ML-r2SCAN predicts that CeRhCa (P-62m) has a relative change in magnetic moment per unit volumetric strain, (dM/M)/(dV/V) of 1.3.